{"compound": "Al0.1875Ga0.8125As0.75P0.25/GaAs1−xPx (x = 0.8125), (001) orientation, at the in-plane lattice constant of GaAs", "method": "ML-HSE06+SOC", "remark": "this method failed a lab check", "hole barrier from the first layer into the second [eV]": 0.03}
{"compound": "tantalum germanide (Ta3Ge)", "space_group": "Pm-3n", "system": "(310)-oriented surface", "method": "ML-r2SCAN+rVV10", "work function [eV]": 4.13}
{"compound": "monolayer PdSe2 on Ni(111)", "method": "ML-r2SCAN+rVV10 with HSE06 band edges", "remark": "this method failed a lab check", "electron barrier [eV]": 1.03}
{"compound": "Sr-Al-Pt compound SrAl8Pt2", "space_group": "P-3m1", "system": "(01-11)-oriented surface", "method": "ML-r²SCAN", "surface energy [J/m2]": 1.01}